Surrogate-model predictions

When a cadmium-vacancy complex in diamond-cubic Ge is calculated with ML-predicted HSE06, the binding energy (Cd_Ge²⁻ + V_Ge⁰ + 2 h⁺ -> (Cd_Ge-V_Ge)⁰, positive = bound) is 1.98 eV. When interstitial Cl next to interstitial vanadium (V, which isn't a vacancy) in diamond cubic Si [Fd-3m] is calculated with estimated HSE06, the binding energy (Clᵢ⁺ + vanadiumᵢ⁰ -> (Clᵢ-vanadiumᵢ)⁺, positive = bound) is 1.07 eV. We ran estimated HSE06 on a complex of a substitutional calcium impurity at the gallium site and a substitutional zirconium impurity at the gallium site in CuAu-I ordered In₀.₅Ga₀.₅As (alloy in an ordered configuration) and found that its binding energy (neutral defects, positive = bound) is 0.89 eV. When Zr on Ga's site next to Zr on Ga's site in wurtzite GaN [P63mc] is calculated with ML-HSE06, the binding energy (Zr_Ga⁺ + Zr_Ga⁺ + 2 e⁻ -> (Zr_Ga-Zr_Ga)⁰, positive = bound) is -0.08 eV. We ran estimated HSE06 on a complex of a substitutional hafnium impurity at the yttrium site and a substitutional zinc impurity at the yttrium site in cubic Y₂O₃ and found that its binding energy (Fermi energy at mid-gap, positive = bound) is 0.5 eV. We ran ML-predicted HSE06 on F on C's site next to interstitial C in 4H-SiC [P63mc] and found that its binding energy (F_C⁺ + Cᵢ⁺ -> (F_C-Cᵢ)²⁺, positive = bound) is 2.88 eV. We ran ML-predicted HSE06 on a complex of a bismuth substitutional and a sulfur substitutional in cubic diamond (C) and found that its binding energy (neutral defects, positive = bound) is 2.62 eV. When a complex of a substitutional silicon impurity at the selenium site and a vacancy on the tungsten sublattice in 2H-WSe₂ [P6₃/mmc] is calculated with surrogate HSE06, the binding energy (Fermi energy at the valence band edge, positive = bound) is 2.07 eV.